Surrogate-model predictions

GaN, Ga-site Mn complexed with Ga-site As by surrogate HSE06 => binding energy (positive if they attract) (between neutral defects) 1.65 eV
monoclinic HfO2 (P21/c), vanadium interstitial complexed with the Li interstitial by estimated HSE06 => binding energy (positive if they attract) (Li_i(-1) + vanadium_i(-1) → Li_i–vanadium_i(-2)) 0.53 eV
hafnon (HfSiO4), antisite Si on the Hf sublattice complexed with Si-site Ga by ML-HSE06 => binding energy (positive if they attract) (Ga_Si(0) + Si_Hf(+1) → Ga_Si–Si_Hf(+1)) 1.06 eV
ZnO, O-site Se complexed with O-site S by ML-HSE06 => binding energy (positive if they attract) (between neutral defects) -0.03 eV
CdTe, H interstitial complexed with Te-site Br by ML-HSE06 => binding energy (positive if they attract) (Br_Te(+1) + H_i(-1) → Br_Te–H_i(0)) 0.88 eV
monoclinic ZrO2 (P21/c), Ca on Zr's site next to interstitial Co by ML-predicted HSE06 => binding energy (positive if they attract) (between neutral defects) 5.4 eV
beta-Ga2O3 (C2/m), Ni interstitial complexed with Ga-site Be by surrogate HSE06 => binding energy (positive if they attract) (Be_Ga(0) + Ni_i(+2) → Be_Ga–Ni_i(+2)) 0.76 eV
zinc-blende GaAs (F-43m), B on Ga's site next to Na on Ga's site by ML-estimated HSE06 => binding energy (positive if they attract) (B_Ga(0) + Na_Ga(-2) → B_Ga–Na_Ga(-2)) 0.21 eV
θ-Al2O3 (C2/m), Se on O's site next to a vacancy of O by estimated HSE06 => binding energy (positive if they attract) (Fermi level at the conduction band's bottom) 0.73 eV
alpha-quartz SiO2 (P3221), Be on Si's site next to interstitial Na by surrogate HSE06 => binding energy (positive if they attract) (Be_Si(-1) + Na_i(+1) → Be_Si–Na_i(0)) 1.8 eV
β-Si3N4, Si-site Zr complexed with Si-site C by estimated HSE06 => binding energy (positive if they attract) (Fermi level at mid-gap) 0.73 eV
Ge, Zr substitutional complexed with a B substitutional by ML-HSE06 => binding energy (positive if they attract) (between neutral defects) 0.27 eV
AlN, N vacancy defect complexed with Al-site In by surrogate HSE06 => binding energy (positive if they attract) (In_Al(0) + v_N(-2) → In_Al–v_N(-2)) 1.68 eV
zinc-blende SiC, C-site Y complexed with C-site Al by estimated HSE06 => binding energy (positive if they attract) (Al_C(+1) + Y_C(+2) → Al_C–Y_C(+3)) 0.88 eV
bixbyite In2O3 (Ia-3), Ca on In's site next to interstitial N by surrogate HSE06 => binding energy (positive if they attract) (Ca_In(-1) + N_i(0) → Ca_In–N_i(-1)) 0.38 eV
CuAu-type InGaAs2, Ga-site Na complexed with As-site N, an ordered alloy by estimated HSE06 => binding energy (positive if they attract) (N_As(0) + Na_Ga(0) → N_As–Na_Ga(0)) 0.9 eV
h-BN (P63/mmc), P on N's site next to interstitial C by surrogate HSE06 => binding energy (positive if they attract) (Fermi level at the conduction band's bottom) 1.46 eV
A-type La2O3, La-site Mo complexed with O-site As by surrogate HSE06 => binding energy (positive if they attract) (As_O(+1) + Mo_La(+3) → As_O–Mo_La(+4)) 1.01 eV
ZnTe, Zn-site W complexed with Zn-site In by ML-HSE06 => binding energy (positive if they attract) (In_Zn(+1) + W_Zn(0) → In_Zn–W_Zn(+1)) 0.15 eV
C-type Y2O3, O-site N complexed with Y-site Be by ML-HSE06 => binding energy (positive if they attract) (Be_Y(-1) + N_O(0) → Be_Y–N_O(-1)) 0.6 eV
Si, Pd substitutional complexed with a N substitutional by ML-HSE06 => binding energy (positive if they attract) (N_Si(0) + Pd_Si(-1) → N_Si–Pd_Si(-1)) 1.78 eV
InP, In-site Fe complexed with In-site Fe by estimated HSE06 => binding energy (positive if they attract) (between neutral defects) 0.15 eV
tungstenite (WS2) (P63/mmc), W vacancy defect complexed with W-site Ga by ML-predicted HSE06 => binding energy (positive if they attract) (Fermi level at mid-gap) 0.4 eV
InGaZnO4 (P2/m), Cd on In's site next to a vacancy of O, an ordered alloy by ML-HSE06 => binding energy (positive if they attract) (Fermi level at the conduction band's bottom) 0.34 eV
tetragonal SrTiO3 (I4/mcm), S on O's site next to Zr on Sr's site by surrogate HSE06 => binding energy (positive if they attract) (S_O(0) + Zr_Sr(0) → S_O–Zr_Sr(0)) 0.28 eV
ZnSe, Zn-site Zr complexed with Zn-site Sn by surrogate HSE06 => binding energy (positive if they attract) (Sn_Zn(+2) + Zr_Zn(+2) → Sn_Zn–Zr_Zn(+4)) -1.32 eV
2H-WSe2 (P63/mmc), H interstitial complexed with the F interstitial by ML-HSE06 => binding energy (positive if they attract) (F_i(-1) + H_i(+1) → F_i–H_i(0)) 0.75 eV
HfZrO4 (Pc), Si on Hf's site next to interstitial Be, an ordered alloy by ML-estimated HSE06 => binding energy (positive if they attract) (between neutral defects) 1.66 eV
zinc-blende SiGe (F-43m), N interstitial complexed with Ge-site P, an ordered alloy by ML-predicted HSE06 => binding energy (positive if they attract) (P_Ge(+1) + N_i(-1) → P_Ge–N_i(0)) 0.89 eV
zircon-type ZrSiO4, H interstitial complexed with Si-site Y by ML-HSE06 => binding energy (positive if they attract) (Y_Si(0) + H_i(+1) → Y_Si–H_i(+1)) 0.61 eV
cuprite (Cu2O), O-site F complexed with O-site Br by estimated HSE06 => binding energy (positive if they attract) (Fermi level at mid-gap) 0.65 eV
rutile SnO2, N interstitial complexed with O-site Cl by surrogate HSE06 => binding energy (positive if they attract) (Cl_O(+1) + N_i(+3) → Cl_O–N_i(+4)) -1.23 eV